{"formula": "cubic indium mononitride", "case": "H interstitial (Hᵢ)", "xc": "ML-HSE06 hybrid DFT", "remark": "further charges may be stable", "(0/+) thermodynamic transition level above the valence band edge [eV]": 0.48}
{"formula": "trigonal La₆AgIn₃Te₁₄", "sg": "P3", "case": "(101̄1) surface", "xc": "ML-r2SCAN meta-GGA", "surface energy σ [J m-2]": 0.43}